Crystal, Space group, Functional, C13 [GPa]
rhombohedral Au2PdGa, No. 166, ML-r2SCAN, 118
hexagonal ordered BaSi2.25Ge0.75Au, No. 174, ML-r2SCAN, 45
MnNbV3In3As7, Pnma, ML-r2SCAN, 50
SrZrNi10, Pmmm, ML-r2SCAN, 100
tetragonal Hf4Zr9Ti2Co9, No. 123, ML-r2SCAN, 92
hexagonal TmPdIn, No. 189, ML-r2SCAN, 89
monoclinic La3Zr2NbN6, No. 12, ML-r2SCAN, 120
hexagonal Ba3SrCa2As4P2, No. 189, ML-r²SCAN+rVV10, 25